crystal	space group	functional	result
Lu₂S₃	Amm2	ML-PBE0	high-frequency dielectric constant 5.62
Ca₄MgSi₂N₆	Fddd	ML-r²SCAN	high-frequency dielectric constant 4.71
AuIrS₂	R-3m	ML-r²SCAN	high-frequency dielectric constant 10.9
Li₅PaS₅	C2/m	ML-HSE06	high-frequency dielectric constant 4.65
BaTiGe₃O₉	P1	ML-r²SCAN	high-frequency dielectric constant 3.54
CuBiSnS₄	I-4	ML-r²SCAN	high-frequency dielectric constant 9.1
K₂LiMg₂CoCl₉	P-1	ML-HSE06	high-frequency dielectric constant 2.72
Cs2Sc4O7	P-31m	ML-r²SCAN	high-frequency dielectric constant ε∞ (r2SCAN) 3.95
K₂PtBr₆	Fm-3m	ML-HSE06	high-frequency dielectric constant 3.85
CsRb₂ReO₅	P-42₁m	ML-HSE06, on the structure from PBE0	ion-clamped dielectric constant from the HSE06 hybrid functional 2.75
FeSeF₇	C2	ML-r²SCAN+U and PBEsol+U	high-frequency dielectric constant 2.78
CaGeSiO₅	C2/c	ML-r²SCAN0	high-frequency dielectric constant 3.03